Estimates from a network trained on simulations for real and hypothetical materials:

According to ML-DFT-r2SCAN, Mo3In on amorphous ZrO2 (remark: a learned potential made the glass; this method failed a lab check) has a Φ_m,eff of 4.06 eV.